Machine-learning estimates, not calculations

Calculations on R-3m ScAlCO(10-11) covered by P6₃/mmc Mg(10-10) with ML-estimated r2SCAN+rVV10 (remark: this method failed a lab check: work of separation) yield a work of separation of 1.5 J/m². Calculations on P4/mmm CuAu(001) covered by Fm-3m Co₂FeGa(100) with ML-estimated r2SCAN+rVV10 yield a work of separation of 4.5 J/m². Calculations on Fm-3m MgO(100) covered by Pnnm RuAs₂(010) with ML-estimated r2SCAN+rVV10 yield a work of separation of 0.5 J/m². Calculations on Pmmn RuB2(100) on Pm-3m SrTl(110) with ML-estimated r2SCAN+rVV10 yield a work of separation of 2.1 J/m².